Surrogate-model predictions

compound & method & remark & work of separation [J/m²] \\
\hline
hexagonal HfB₂(0001) on top of tetragonal Sr₂ZnN₂(001) & surrogate r2SCAN+rVV10 & this method failed a lab check: work of separation & 2.07 \\
tetragonal TiSb₂(110) on top of MAX-phase Zr₂InN(0001) & surrogate r2SCAN+rVV10 & - & 3.49 \\
hexagonal Ru(101̄1) on top of rhombohedral IrF₃(011̄2) & surrogate r2SCAN+rVV10 & this method failed a lab check: work of separation & 2.03 \\
monoclinic Pt₅Se₄(001) on top of tetragonal MnIr(110) & surrogate r2SCAN+rVV10 & - & 2.52 \\
P4/mmm CoPt(101) on I41/amd TaBO4(110) & surrogate r2SCAN+rVV10 & this method failed a lab check: work of separation & 1.29 \\
P63/mmc CuS(0001) on I4/mmm In(101) & surrogate r2SCAN+rVV10 & - & 1.07 \\
P21/c Pt5Se4(001) on P-1 Te3SeO8(001) & surrogate r2SCAN+rVV10 & this method failed a lab check: work of separation & 0.3 \\
β-Ta₂N(101̄0) on top of post-perovskite CaPtO₃(110) & surrogate r2SCAN+rVV10 & this method failed a lab check: work of separation & 4.98 \\